* (101̄1)-oriented Bi₂Ca₂Mg surface (#164), from the bulk band edges: ML-hybrid DFT (HSE06) electron affinity χ 2.5 eV
* MnBaSO₅ (#146): ML-DFT (r2SCAN) bulk modulus 56 GPa
* F6RhSe2 (P-62m): ML-DFT (r2SCAN) imaginary dielectric function ε_2 (interband only) at 1 eV 0.47
* WZr₂H₃ (#166): ML-DFT (r2SCAN) tensile modulus 162 GPa
* La₂Ca₂O₅ (#139): ML-DFT (r2SCAN) cohesive energy of the solid 6.3 eV atom⁻¹
* SbMg₂HfO₆ (#146): ML-DFT (r2SCAN) transverse elastic wave velocity v_t 3.6 km s⁻¹
* Al₄Dy₂O₉ (#2): ML-DFT (r2SCAN) Θ_D 551 K
* LaB2C (Pmma): ML-DFT (r2SCAN) longitudinal wave velocity 7.1 km s⁻¹
* Ca₂Sc₃Co₃Si₈Os₃Rh₄ (#119): ML-DFT (r2SCAN) ρλ product along the least favorable axis 53 ×10⁻¹⁶ Ω m²
* Ra16Li4Si3Ge9 (P2/m): ML-DFT (r2SCAN) elastic stiffness C33 45 GPa
* Cu₂Ga₅Rb₃S₁₀ (#58): ML-hybrid DFT (HSE06) predicted min. direct gap (incl. SOC) 2.9 eV
* Rb₅KTe₂Se₉N (#17): ML-r2SCAN with spin–orbit coupling r²SCAN bandgap including SOC 0.4 eV
* ZrCa₆Te₈ (#225): ML-r2SCAN+rVV10 and r2SCAN total IR intensity 4583 km/mol
* SnGeN2 (Pna21), N vacancy: ML-hybrid DFT (HSE06) (remark: further charges may be stable) E_CBM - E(0/+1) 1.0 eV
* Ga₄Zn₇Ti₂Hf₄ (#164): ML-DFT (r2SCAN) absorptive part ε_2 of the interband dielectric function averaged from 800 to 2500 nm 34
* Sn₂Cu₃Fe₅O₂₀ (#2): ML-hybrid DFT (HSE06) predicted direct gap E_g^dir 1.1 eV